Estimates for ideal, clean interfaces

[surrogate r2SCAN+rVV10] P6₃/mmc Tb(101̄0) on top of Pm3̄m TiIr₃(100): interfacial work of separation = 4.72 J/m^2
[surrogate r2SCAN+rVV10] Fm3̄m Cu(100) on top of Pm3̄m HoMg(100): interfacial work of separation = 2.78 J/m^2
[surrogate r2SCAN+rVV10] Cmc2₁ WP₂(010) on top of P6₃/mmc Pt₂B(0001): interfacial work of separation = 2.37 J/m^2
[surrogate r2SCAN+rVV10] Cmcm NiB(010) on top of Pnma Ca₂Ge(001) (remark: this method failed a lab check: work of separation): interfacial work of separation = 1.77 J/m^2